Machine-learning estimates, not calculations

Task: estimate the ML-estimated r2SCAN+rVV10 result for Hf₂S(101̄2) (P6₃/mmc) on top of RuSi(100) (P2₁3) (remark: this method failed a lab check: work of separation).
Answer: work of separation 4.12 J m-2

Task: estimate the ML-estimated r2SCAN+rVV10 result for NiAl(110) (Pm3̄m) on top of Mg₂GeO₄(110) (Fd3̄m) (remark: this method failed a lab check: work of separation).
Answer: work of separation 1.83 J m-2

Q: What does ML-estimated r2SCAN+rVV10 give for Re(0001) bonded to TaSi₂(112̄1) (remark: this method has passed no lab check, and failed one on pairs that react)?
A: The work of separation is 4.8 J m-2.

Task: estimate the ML-estimated r2SCAN+rVV10 result for NiAl(110) (Pm3̄m) on top of AuBr(001) (P4₂/ncm) (remark: this method failed a lab check: work of separation).
Answer: work of separation 0.37 J m-2

Task: estimate the ML-estimated r2SCAN+rVV10 result for Sb(0001) bonded to Ta₂O₅(110) (remark: this method failed a lab check: a work of adhesion's change between two substrates).
Answer: work of separation 0.38 J m-2

Q: What does ML-estimated r2SCAN+rVV10 give for Zr(0001) bonded to BeAl₂O₄(100) (remark: this method failed a lab check: a work of adhesion's change between two substrates)?
A: The work of separation is 2.29 J m-2.

Q: What does ML-estimated r2SCAN+rVV10 give for Hf(0001) (P6₃/mmc) on top of CoSn₂(101) (I4/mcm)?
A: The work of separation is 3.05 J m-2.

Task: estimate the ML-estimated r2SCAN+rVV10 result for Cu₃Au(111) bonded to ZrSiO₄(101) (remark: this method failed a lab check: a work of adhesion's change between two substrates).
Answer: work of separation 1.05 J m-2

Q: What does ML-estimated r2SCAN+rVV10 give for Fd-3m HfW2(111) on R-3m TlBiTe2(0001) (remark: this method failed a lab check: work of separation)?
A: The work of separation is 2.17 J m-2.

Q: What does ML-estimated r2SCAN+rVV10 give for YSi₂(112̄0) (P6/mmm) on top of Sr₄P₂O(110) (I4/mmm) (remark: this method failed a lab check: work of separation)?
A: The work of separation is 0.64 J m-2.

Q: What does ML-estimated r2SCAN+rVV10 give for TaSi₂(101̄0) (P6₄22) on top of AgCd₂GaS₄(100) (Pmn2₁) (remark: this method failed a lab check: work of separation)?
A: The work of separation is 1.82 J m-2.

Q: What does ML-estimated r2SCAN+rVV10 give for NiGe(101) (Pnma) on top of KNO₃(112̄0) (R3m) (remark: this method failed a lab check: work of separation)?
A: The work of separation is 0.68 J m-2.

Q: What does ML-estimated r2SCAN+rVV10 give for ZrRh₃(111) (Pm3̄m) on top of BiTaO₄(010) (Pnna) (remark: this method failed a lab check: work of separation)?
A: The work of separation is 1.67 J m-2.

Task: estimate the ML-estimated r2SCAN+rVV10 result for P63/mmc MoSe2(0001) on Fd-3m Ge(111).
Answer: work of separation 0.5 J m-2

Q: What does ML-estimated r2SCAN+rVV10 give for P-6m2 ZrTe(10-10) on Fm-3m LuS(100)?
A: The work of separation is 1.18 J m-2.

Q: What does ML-estimated r2SCAN+rVV10 give for Cu₃Au(111) bonded to ZnF₂(110) (remark: this method failed a lab check: a work of adhesion's change between two substrates)?
A: The work of separation is 0.68 J m-2.

Q: What does ML-estimated r2SCAN+rVV10 give for P-6m2 WC(10-10) on Pm-3m ScPt(111)?
A: The work of separation is 3.49 J m-2.

Task: estimate the ML-estimated r2SCAN+rVV10 result for P-3m1 Pr2O3(0001) on Immm Sr2PdO3(001).
Answer: work of separation 1.37 J m-2

Task: estimate the ML-estimated r2SCAN+rVV10 result for Mo₂N(001) (I4₁/amd) on top of ScAl₃(100) (Pm3̄m).
Answer: work of separation 3.77 J m-2

Task: estimate the ML-estimated r2SCAN+rVV10 result for Pnma NdScO3(101) on Fm-3m LiF(100).
Answer: work of separation 0.96 J m-2

Q: What does ML-estimated r2SCAN+rVV10 give for TaMoN(001) (P4/nmm) on top of V(100) (Im3̄m)?
A: The work of separation is 4.44 J m-2.

Task: estimate the ML-estimated r2SCAN+rVV10 result for Li₃Sb(110) (Fm3̄m) on top of C(111) (Fd3̄m).
Answer: work of separation 2.53 J m-2

Task: estimate the ML-estimated r2SCAN+rVV10 result for Mo(110) (Im3̄m) on top of ZnSnP₂(110) (I4̄2d) (remark: this method failed a lab check: work of separation).
Answer: work of separation 3.04 J m-2

Task: estimate the ML-estimated r2SCAN+rVV10 result for Au(111) (Fm3̄m) on top of Sb₂Se₃(101) (Pnma) (remark: this method failed a lab check: work of separation).
Answer: work of separation 0.72 J m-2

Task: estimate the ML-estimated r2SCAN+rVV10 result for Hf(0001) (P6₃/mmc) on top of FeSn(101̄0) (P6/mmm).
Answer: work of separation 3.17 J m-2

Task: estimate the ML-estimated r2SCAN+rVV10 result for NdPt₂(111) (Fd3̄m) on top of CuAu(101) (P4/mmm).
Answer: work of separation 2.8 J m-2

Task: estimate the ML-estimated r2SCAN+rVV10 result for Pt₆Si₅(001) (P2₁/m) on top of AgInSe₂(103) (I4̄2d) (remark: this method failed a lab check: work of separation).
Answer: work of separation 1.39 J m-2

Q: What does ML-estimated r2SCAN+rVV10 give for TaAs₂(101̄) (C2/m) on top of CdSe(101̄0) (P6₃mc) (remark: this method failed a lab check: work of separation)?
A: The work of separation is 0.62 J m-2.

Q: What does ML-estimated r2SCAN+rVV10 give for NdCd(110) (Pm3̄m) on top of Mg₂NF(001) (I4₁/amd) (remark: this method failed a lab check: work of separation)?
A: The work of separation is 1.08 J m-2.

Q: What does ML-estimated r2SCAN+rVV10 give for Hf₅Si₃(101̄0) (P6₃/mcm) on top of LaAlO₃(101̄4) (R3̄c) (remark: this method failed a lab check: work of separation)?
A: The work of separation is 2.45 J m-2.

Task: estimate the ML-estimated r2SCAN+rVV10 result for TiW(100) (Fd3̄m) [bcc (100)] on top of Pb(100) (Fm3̄m).
Answer: work of separation 2.25 J m-2

Q: What does ML-estimated r2SCAN+rVV10 give for FePt(001) (P4/mmm) on top of KMgF₃(110) (Pm3̄m) (remark: this method failed a lab check: work of separation)?
A: The work of separation is 0.68 J m-2.